Estimated by a model fitted to DFT

SrGd2O4 (001) with a SrY2O4 (001) overlayer / estimated r2SCAN+rVV10 / ideal work of separation: 2.18 J/m²